Estimates, from a fitted model

# ML-estimated Young modulus [GPa]; ML-estimated highest zone-center phonon frequency [cm⁻¹]; ML-estimated formation energy [eV/atom]
InAu5: 67 140 -0.07
Ni5S: 177 360 -0.18
Ti0.07Ta0.93C: 516 670 -0.75
Hf2Zr3S2N3: 278 520 -1.91
Ti0.39Nb0.0174Ta0.5626V0.03C: 520 730 -0.85
TaCoO4 (P42/mnm, tetragonal): 271 880 -2.32
Sc2Fe3Si3: 236 450 -0.67
Sm2SrSc2O7: 202 690 -3.79
TaB1.17Si0.8: 400 750 -0.59
S2.48Mn0.52 (P63/mmc, hexagonal): 39.4 510 -0.38
MnB4N8H4: 60 3000 -0.48
C3Ni5: 201 760 0.10
Mg2CdN2 (I4/mmm, tetragonal): 163 580 -0.51
SrTi0.1V0.9O3: 208 710 -3.01
Ti0.68Al0.32N: 453 640 -1.71
Si3Ru5: 281 450 -0.48
Zn126Sn13 (P63/mmc, hexagonal): 90 200 -0.04
Al2.4892Ga0.4393Ni2.0495Co0.022: 220 380 -0.59
Ti0.1V0.9C: 459 730 -0.56
Ti2V3B4N: 477 860 -1.05
TaVCr2O8: 211 910 -2.59
ZrTiHfNbN4: 406 630 -1.73
B3Co10Br3O13: 79 1200 -1.57
Yb3VO7: 173 840 -3.43